{"formula": "Li₂MgSnSe₄", "sg": "I4̄2m, No. 121", "xc": "ML-DFT (r2SCAN)", "net magnetic moment [μB per atom]": 0.000}
{"formula": "Sr5Mo3O14", "sg": "Cc", "case": "(001) surface, from the bulk band edges", "xc": "ML-DFT (r2SCAN)", "electron affinity [eV]": 1.83}